compound & space group & theory & shear modulus [GPa] \\
\hline
nickel germanide (Ni₇Ge₃) & C2/m & ML-r²SCAN+rVV10 & 66 \\
In2CdBr8 & C2/m & ML-r²SCAN+rVV10 & 6.1 \\
CoCuGdBaO₅ & P4mm & ML-r²SCAN+U & 65 \\
Bi6HBr2F15 & P21 & ML-r²SCAN+rVV10 & 23.9 \\